Q: What does ML-r2SCAN+D4 give for Zr$_{2}$HfS$_{6}$ (P$\bar{3}$m1)?
A: The bulk elastic modulus is 34.7 GPa.

Q: What does ML-r2SCAN meta-GGA give for MnHf6Zn (P4/mmm)?
A: The bulk elastic modulus is 104 GPa.

Q: What does ML-r2SCAN+U give for MoMn$_{2}$Mg$_{2}$O$_{9}$ (P4/mmm)?
A: The bulk elastic modulus is 171 GPa.

Q: What does ML-r2SCAN+rVV10 give for In$_{7}$LuSe$_{20}$ (Cm)?
A: The bulk elastic modulus is 23.8 GPa.

Task: estimate the ML-r2SCAN+rVV10 result for Li2ZnGe5B2 (C2/m).
Answer: bulk elastic modulus 76 GPa

Task: estimate the ML-r2SCAN meta-GGA result for NpLaI$_{2}$ (Cm).
Answer: bulk elastic modulus 26.4 GPa

Q: What does ML-r2SCAN meta-GGA give for AgCo$_{4}$Ca (F$\bar{4}$3m)?
A: The bulk elastic modulus is 110 GPa.

Q: What does ML-r2SCAN meta-GGA give for AgLa$_{6}$S$_{5}$ (C2/m)?
A: The bulk elastic modulus is 75 GPa.